These calculated values have been blurred a little, so none is exact

Crystal & Symmetry & System & Theory & Remark & Result \\
\hline
monoclinic HfO2 & P21/c & Sr on Hf's site next to Y on Hf's site & approximate HSE06 & the host may rearrange around Sr_Hf–Y_Hf(-1) & transition level above valence band (-1/-3) 1.47 eV \\
rhombohedral LaAlO3 & - & vacant Al site beside Sr in place of one La atom & approximate HSE06 & the host may rearrange around Sr_La–v_Al(+1); a lower state of Sr_La–v_Al(+1) may be missing; the host may rearrange around v_Al(+2); a lower state of v_Al(+2) may be missing & binding energy for Sr_La(-1) + v_Al(+2) → Sr_La–v_Al(+1) 0.76 eV \\